Values estimated by a neural network for known or invented materials (not calculations):

Within ML-r²SCAN, Ir2TiSb [Cmcm] is found to have an elastic constant (C66) of 63.9 GPa.